Estimated by a model fitted to DFT

## Ta3B2(100) (P4/mbm) covered by Nb3B4(001) (Immm)
surrogate r2SCAN+rVV10 results
work of separation: 5.56 J/m^2

## I4/mcm Hf2Ge(101) on P4/mmm MnIr(112)
surrogate r2SCAN+rVV10 results
work of separation: 4.01 J/m^2

## Pm-3m YPd3(111) on P-3m1 SnSe2(0001)
surrogate r2SCAN+rVV10 results
remark: this method failed a lab check: work of separation
work of separation: 1.69 J/m^2

## BaBr2(001) (Pnma) covered by TiSi2(010) (Cmcm)
surrogate r2SCAN+rVV10 results
remark: this method failed a lab check: work of separation
work of separation: 0.69 J/m^2

## Fm-3m Fe3Si(111) on P213 RhSi(111)
surrogate r2SCAN+rVV10 results
work of separation: 4.8 J/m^2

## B6P(01-12) (R-3m) covered by AlTi4N3(0001) (P6_3/mmc)
surrogate r2SCAN+rVV10 results
remark: this method failed a lab check: work of separation
work of separation: 5.22 J/m^2

## Na(110) on a Li3PO4(010) (lithiophosphate type) substrate
surrogate r2SCAN+rVV10 results
remark: this method failed a lab check: a work of adhesion's change between two substrates
work of separation: 0.37 J/m^2

## P6/mmm LaCu2(10-11) on Pm-3m ThRh3(100)
surrogate r2SCAN+rVV10 results
work of separation: 3.93 J/m^2

## WN(10-10) (P-6m2) covered by ScPt3(111) (Pm-3m)
surrogate r2SCAN+rVV10 results
work of separation: 2.11 J/m^2

## I-42d MgGeP2(100) on F-43m CuCl(110)
surrogate r2SCAN+rVV10 results
work of separation: 0.98 J/m^2

## MoS2(0001) (R3m) covered by MoO2(100) (P2_1/c)
surrogate r2SCAN+rVV10 results
remark: this method failed a lab check: work of separation
work of separation: 0.58 J/m^2

## SiS2(100) (Ibam) covered by Ru(0001) (P6_3/mmc)
surrogate r2SCAN+rVV10 results
remark: this method failed a lab check: work of separation
work of separation: 2.07 J/m^2

## Au(110) (Fm-3m) covered by ZrH2(101) (I4/mmm)
surrogate r2SCAN+rVV10 results
work of separation: 2.54 J/m^2

## MgAg(100) (Pm-3m) covered by Nd(0001) (P6_3/mmc)
surrogate r2SCAN+rVV10 results
work of separation: 2.11 J/m^2

## Fm-3m ScB12(110) on Cmcm BaPd(111)
surrogate r2SCAN+rVV10 results
work of separation: 2.37 J/m^2

## Fm-3m Cu(100) on P6/mmm AlB2(0001)
surrogate r2SCAN+rVV10 results
work of separation: 3.48 J/m^2

## Ta2AlC(0001) (P6_3/mmc) covered by Ni3Se2(10-11) (R32)
surrogate r2SCAN+rVV10 results
work of separation: 3.28 J/m^2

## Pt(001) on a CaWO4(112) (scheelite type) substrate
surrogate r2SCAN+rVV10 results
remark: this method failed a lab check: a work of adhesion's change between two substrates
work of separation: 0.82 J/m^2

## InGaP2(100) (P-4m2) [zincblende (110)] covered by BaHfN2(001) (P4/nmm)
surrogate r2SCAN+rVV10 results
work of separation: 0.61 J/m^2

## I41md NbP(001) on Pm-3m AuZn(100)
surrogate r2SCAN+rVV10 results
work of separation: 3.35 J/m^2

## Pmn21 Te2SO7(010) on R-3m LaCuO2(01-12)
surrogate r2SCAN+rVV10 results
work of separation: 0.27 J/m^2

## Ge(111) (Fd-3m) covered by NdAlO3(0001) (R-3c)
surrogate r2SCAN+rVV10 results
work of separation: 1.02 J/m^2

## TiAlN2(001) (P4/mmm) [rock salt (100)] covered by CaAg(111) (Cmcm)
surrogate r2SCAN+rVV10 results
work of separation: 1.19 J/m^2

## HfB2(10-11) (P6/mmm) covered by YbHg(110) (Pm-3m)
surrogate r2SCAN+rVV10 results
work of separation: 2.41 J/m^2

## Fe3Al(100) (Fm-3m) covered by LaNi2(100) (Fd-3m)
surrogate r2SCAN+rVV10 results
work of separation: 3.24 J/m^2

## BiOF(001) (P4/nmm) covered by La2Sn2O7(100) (Fd-3m)
surrogate r2SCAN+rVV10 results
work of separation: 0.84 J/m^2

## HoHg(111) (Pm-3m) covered by Ti3InN(111) (Pm-3m)
surrogate r2SCAN+rVV10 results
work of separation: 2.73 J/m^2

## BaI2(100) (Pnma) covered by Tc(10-11) (P6_3/mmc)
surrogate r2SCAN+rVV10 results
remark: this method failed a lab check: work of separation
work of separation: 1.03 J/m^2

## NbP(101) (I4_1md) covered by ZrTe3(001) (P2_1/m)
surrogate r2SCAN+rVV10 results
work of separation: 1.41 J/m^2

## I-42m Zr3GeO8(103) on C2/c LiTa3O8(010)
surrogate r2SCAN+rVV10 results
work of separation: 1.61 J/m^2

## Rb2Te(111) (Fm-3m) covered by Ta2AlC(0001) (P6_3/mmc)
surrogate r2SCAN+rVV10 results
remark: this method failed a lab check: work of separation
work of separation: 0.99 J/m^2

## CsCuO(110) (Cmcm) covered by Cu2SnTe3(121) (Imm2)
surrogate r2SCAN+rVV10 results
remark: this method failed a lab check: work of separation
work of separation: 0.48 J/m^2